Ca3GeN3 in R-3, (0001) surface, from the bulk band edges / ML-r2SCAN meta-GGA / ionization potential 2.2 eV
MgRuSb in P4/nmm / ML-r2SCAN meta-GGA / resistivity at 300 K 37 μΩ cm
Y₂AuBC in No. 123 / ML-r2SCAN meta-GGA / shear modulus 66 GPa
LiHEuNbO₅ in No. 5 / ML-r2SCAN and HSE06 / electronic permittivity 3.9
Nb₂O₂(SO₄)₃ (120) surface in No. 33 / ML-r2SCAN meta-GGA / surface energy 0.5 J/m²
MoB/AlGaSb₂(001) contact / ML-r2SCAN meta-GGA / interface energy 1.5 J/m²
interface of AlN with InₓGa₁₋ₓN (x = 0.0625) on AlN(0001) / ML-HSE06 + SOC (remark: this method failed a lab check) / hole barrier from the first layer into the second -1.0 eV
ErNiGe₂ in No. 11 / ML-r2SCAN meta-GGA (remark: 4f levels left out) / predicted band gap 0.0 eV
elpasolite Cs₂KCuF₆ / ML-r2SCAN meta-GGA / hole mass 18 m_e
Cl in W at 500 K / ML-r2SCAN meta-GGA / free energy of segregation to grain boundaries -2.8 eV
TlYIn₂I₆ in No. 146 / ML-r2SCAN+rVV10 / hole mass 1.3 m_e
Cd₄Ga₃O₁₀ in No. 139, neutral v_O center, in the oxygen-rich limit / ML-r2SCAN meta-GGA / formation energy -0.5 eV